Estimates, from a fitted model

compound | ML-estimated electron affinity [eV]
Hf₀.₉₄Zr₀.₀₆N₁.₃₃ = 2.2
mercurous hydride = 3.0
ZrC₂N₄ = 3.2
KS₁₃ = 3.4
Mn₁.₇Fe₀.₃O₃ = 3.7
Ba6Nd2Ge3Se15 = 3.2
HgBaTe₂ = 3.5
GeS₀.₉O₀.₁ (Pnma, No. 62) = 4.0